Within ML-r2SCAN+rVV10, Na3Pb2PaSe6 [C2/m] is found to have an effective mass of electrons of 22.1 m0.

Within ML-r2SCAN+rVV10, KLi2SbS4 [Cc] is found to have a predicted band gap of 2.50 eV.

40.7Ta₂O₅–36.3Y₂O₃–23HfO₂ glass (mol%) was studied in ML-r2SCAN+rVV10 (remark: a learned potential made the glass), where its mass density (ρ) equals 7.29 g/cm^3.

K3P11 [Pbcn] was studied in ML-r2SCAN and r2SCAN+rVV10, where its ε_s equals 7.6.

Within ML-r2SCAN+rVV10, the interface between CuAu (101) and YTaO₄ (1̄11) (remark: this method failed a lab check) is found to have a work of separation W_sep of 0.73 J m-2.

A (112)-oriented surface of KHI₂ [I4/mcm] was studied in ML-r2SCAN, where its valence band maximum below the vacuum level equals 6.14 eV.

1L ZrS₃ in contact with Mo (111) was studied in ML-r2SCAN+rVV10 with HSE06 band edges (remark: this method failed a lab check), where its electron barrier height equals 0.03 eV.

C12H12N2O5S [P-1] (at 300 K) was studied in ML-r2SCAN, where its phonon thermal conductivity of the isotopically pure crystal equals 1.51 W/m·K.